According to ML-r2SCAN+rVV10, C15H10BrFO3Se in P-1 has a distance to the next valence band of 0.027 eV. At the ML-r2SCAN+rVV10 level, K9Y2S2Br7Cl4 in P3 shows a distance to the next valence band of 0.000 eV. According to ML-r2SCAN+rVV10, NaHgAlCl6 in P3m1 has a distance to the next valence band of 0.004 eV. At the ML-r2SCAN meta-GGA level, Sr3YIrO6 in R-3c shows a distance to the next valence band of 0.002 eV. According to ML-r2SCAN+rVV10, Ca2Mg2ZnHgSe6 in Fmm2 has a distance to the next valence band of 0.030 eV. At the ML-r2SCAN+rVV10 level, Cd2TeS in P-1 shows a distance to the next valence band of 0.072 eV. According to ML-r2SCAN+rVV10, Ge24H24Cl2O2 in P-1 has a distance to the next valence band of 0.147 eV. According to ML-r2SCAN+rVV10, Tl2GeS4 in P21/c has a distance to the next valence band of 0.001 eV. At the ML-r2SCAN+rVV10 level, C11H16Ag4I4N4 in P-1 shows a distance to the next valence band of 0.033 eV. According to ML-r2SCAN+rVV10, C12N2Br2F8 in P21/c has a distance to the next valence band of 0.003 eV. According to ML-r2SCAN+rVV10, P5H4BrClCuN in P21/c has a distance to the next valence band of 0.000 eV. According to ML-r2SCAN meta-GGA, BaYF5 in P4/mmm has a distance to the next valence band of 0.021 eV. According to ML-r2SCAN+rVV10, ThH6GeI3N3 in P21/c has a distance to the next valence band of 0.091 eV. According to ML-r2SCAN+rVV10, Sr2MgSb2 in Ibam has a distance to the next valence band of 0.091 eV. According to ML-r2SCAN meta-GGA, BiTiVO6 in P-31c has a distance to the next valence band of 0.955 eV. According to ML-r2SCAN+rVV10, O30H20Sr3N14S12 in P-1 has a distance to the next valence band of 0.007 eV.